Estimates, from a fitted model

# ML-estimated atomic volume [Å^3]; ML-estimated coefficient of thermal conductivity [W/(m K)]; ML-estimated Debye characteristic temperature [kelvin]; ML-estimated polycrystalline bulk modulus [GPa]
Ti2CaH4Ru4Cl2N6, 12.52, 4.72, 359, 81
EuAlTeO6, 11.85, 6.7, 475, 152
AgFeICl3, 26.6, 0.60, 149, 20.2
Mn3S4, 18.64, 2.29, 318, 54
HgBa2N2, 24.5, 1.71, 196, 46.0
Ag3SiAs7, 21.7, 0.90, 235, 61
TbRb2KF6, 20.0, 1.41, 253, 33.2
LiEuP2H4CO7, 10.73, 1.73, 377, 43.2
MoBaBr2SeO5, 19.16, 1.11, 209, 30.9
Co2As2H4O9, 10.35, 2.55, 399, 60
RbMn2Ge3AsO13, 14.01, 2.49, 407, 73
Ti3SO5, 12.13, 3.48, 550, 142
Cd0.8Zn7.2In5, 19.74, 52, 209, 58
Yb2Se4SO14, 14.63, 2.03, 286, 38.6
AlKTe2, 32.5, 1.21, 172, 20.0
SrLa2ZnO5, 14.60, 1.93, 393, 117
AgCr2K5GeO11, 16.63, 1.06, 290, 36.8
Br4N5, 24.8, 1.70, 125, 7.5
In0.02CoPb0.98, 18.51, 11.0, 251, 103
InCrNbC, 14.00, 15.0, 411, 159
ScLi6Br3O3, 14.97, 1.85, 391, 45.9
Tm3Sn3O10F, 12.34, 2.03, 472, 190
ZnTlDyBaSe4, 27.8, 0.65, 190, 38.8
Cs2TeAs7, 32.5, 0.72, 145, 17.1
C2/m RbTi2Ru2C4Cl2O24, 15.69, 2.04, 298, 27.0
K2ZrFe2O6, 14.15, 3.98, 446, 98
tetragonal MnEu2BaTe5 (I4/mcm, no. 140), 32.6, 0.62, 161, 35.5
cubic Rb2SeBr6 (Fm-3m, no. 225), 32.3, 0.57, 138, 16.1
Co12Mg2Sb7, 15.47, 6.0, 341, 134
CaGe2Mg2, 22.1, 5.7, 373, 50
rubidium orthosilicate (Rb4SiO4), 20.0, 0.84, 225, 37.2
PC2Se2As3, 23.4, 3.59, 164, 14.5